Estimates, from a fitted model

For each compound: ML-estimated lattice parameter [Å]; ML-estimated total thermal conductivity [W m⁻¹ K⁻¹]
tetragonal La₄SmSi₄ [P4₂/nmc, tetragonal] | 8.21 1.4
ZnIn2O4 [Fd-3m] | 8.55 11
cubic Cu₀.₉₇Si₀.₀₃ [Fm3̄m, cubic] | 6.211 200
hexagonal Rb₃S [P6₃/mcm, hexagonal] | 7.55 10
cubic CaCrGaO₄ [Fd3̄m, cubic] | 8.93 3.7
Co3Dy5Al2 [I213] | 8.82 2.2
tetragonal NiMoAs₃O₃ [I4₁/amd, tetragonal] | 5.778 5.5
Rb3YSb2O8 [P-3m1] | 5.984 1.9
rhombohedral K₂Ni(SO₄)₂ [R3̄m, rhombohedral] | 6.052 2.7
rhombohedral Sr₃ZnRuO₆ [R3̄c, rhombohedral] | 10.06 1.7
hexagonal TiZrNi₄Al₂ [P6̄m2, hexagonal] | 5.862 12
cubic YbCoCu₄ [F4̄3m, cubic] | 6.303 36
hexagonal Ti₂Al₀.₀₉Hg₀.₉₁N [P6₃/mmc, hexagonal] | 3.201 17
hexagonal BaAl₀.₁Ni₄.₉ [P6/mmm, hexagonal] | 5.160 23
Y4MgRh [F-43m] | 13.56 1.1
tetragonal MgMo₄O₁₆Sb₂ [I4̄2m, tetragonal] | 7.79 1.7
tetragonal Na₃V₅Te₇O₃₅ [P4̄2₁m, tetragonal] | 8.32 2.4
trigonal MnCaFeF₆ [P3̄1c, trigonal] | 5.900 2.3
hexagonal Sr₄Mg₃H₁₄ [P6̄2m, hexagonal] | 5.217 4.5
Co3Cs2F12Li [R-3m] | 7.34 1.5
trigonal Na₃EuBr₆ [P3̄1c, trigonal] | 9.51 1.0
cubic LiAl₀.₄₇Zn₀.₅₃ [Fd3̄m, cubic] | 7.23 78
cubic Al₄Hg₂Cu₁₀S₁₃ [I4̄3m, cubic] | 6.97 0.9
tetragonal AlIr₄Se₅O₄ [I4/mmm, tetragonal] | 6.32 3.4